Machine-learning estimates for possibly hypothetical materials (not first-principles results)

We ran ML-DFT-r2SCAN on Sc2YPd9 (No. 166) and found that its ε2^inter(1.25 eV) is 34.

We ran ML-DFT-r2SCAN on RhPt4Cu2 (R-3m) and found that its ε2^inter(1.25 eV) is 40.

When PdRh3P2 (No. 12) is calculated with ML-DFT-r2SCAN, the ε2^inter(1.25 eV) is 29.

When Au3Zn2 (Pnma) is calculated with ML-DFT-r2SCAN, the ε2^inter(1.25 eV) is 31.

We ran ML-DFT-r2SCAN on SrAg9W2 (No. 166) and found that its ε2^inter(1.25 eV) is 33.

When TaVAu6 (No. 36) is calculated with ML-DFT-r2SCAN, the ε2^inter(1.25 eV) is 35.

We ran ML-DFT-r2SCAN on TiNiP (No. 62) and found that its ε2^inter(1.25 eV) is 24.

When W2Mn (P-3m1) is calculated with ML-DFT-r2SCAN, the ε2^inter(1.25 eV) is 43.

We ran ML-DFT-r2SCAN on Sn2GdS (No. 63) and found that its ε2^inter(1.25 eV) is 21.

When BiTl2S4 (Cmcm) is calculated with ML-r2SCAN+rVV10, the ε2^inter(1.25 eV) is 3.7.

We ran ML-DFT-r2SCAN on Cu3Co2 (No. 139) and found that its ε2^inter(1.25 eV) is 24.

When SrRhIrGe2 (No. 119) is calculated with ML-DFT-r2SCAN, the ε2^inter(1.25 eV) is 18.